Within ML-RPBE, the (131) face of orthorhombic RbCuZrTeS2 in Cmcm, #63 is found to have an adsorption energy of Cl by RPBE of -0.72 eV. The (0001) face of hexagonal CoY3 in P-6m2, #187 was studied in ML-RPBE, where its adsorption energy of S by RPBE equals -3.51 eV. The (201) face of orthorhombic Nb2P5Ga in Pbam, #55 was studied in ML-DFT-r2SCAN, where its adsorption energy of O by r2SCAN equals -0.64 eV. The (010) surface of MgAl2SiAs4 in Pc was studied in ML-RPBE, where its adsorption energy of H by RPBE equals 0.58 eV. Within an ML model of the study of adsorption in HSE06 (starting from r²SCAN+rVV10's structures), the (01-12) face of trigonal LiSrPd2P2 in P-3m1, #164 is found to have an adsorption energy of CO by HSE06 of -0.95 eV. The (010) face of monoclinic GaTa in C2/m, #12 was studied in ML-BEEF-vdW, on RPBE's structures, where its adsorption energy of S by BEEF-vdW equals -2.26 eV. The (010) face of monoclinic Sr6P2ON in C2/m, #12 was studied in ML-DFT-r2SCAN, where its adsorption energy of N by r2SCAN equals -0.51 eV. Within ML-RPBE, the (101) face of monoclinic Ca2ZrTi7S16 in C2/m, #12 is found to have an adsorption energy of H by RPBE of 0.20 eV. The (001) face of tetragonal Rh2FeIn in P4/mmm, #123 was studied in an ML model of the study of adsorption in HSE06 (starting from r²SCAN's structures), where its adsorption energy of O by HSE06 equals 0.64 eV. Within ML-RPBE, the (20-21) surface of Mn4ZnC2As in P-6m2 is found to have an adsorption energy of OH by RPBE of -0.41 eV. The (151) face of orthorhombic IrCr2Ga3 in Cmmm, #65 was studied in ML-RPBE, where its adsorption energy of H by RPBE equals -0.26 eV. The (102) face of orthorhombic Cu2Al2TeSe3 in P212121, #19 was studied in ML-RPBE, where its adsorption energy of H by RPBE equals 0.09 eV. The (10-10) face of hexagonal SrAl4BiSbAs2 in P63/mmc, #194 was studied in an ML model of the study of adsorption in HSE06 (starting from r²SCAN+rVV10's structures), where its adsorption energy of O by HSE06 equals -0.83 eV. Within an ML model of the study of adsorption in HSE06+D4 (starting from r²SCAN+rVV10's structures), the (001) face of tetragonal Ra3Sn2O7 in I4/mmm, #139 is found to have an adsorption energy of S by HSE06+D4 of 0.61 eV. Within ML-DFT-r2SCAN, the (311) face of cubic HfAl3V3GaPt4 in F-43m, #216 is found to have an adsorption energy of CO by r2SCAN of -2.23 eV. The (20-21) face of hexagonal CaY2SnPt2Rh3 in P6/mmm, #191 was studied in an ML model of the study of adsorption in HSE06 (starting from r²SCAN's structures), where its adsorption energy of CO by HSE06 equals -2.32 eV.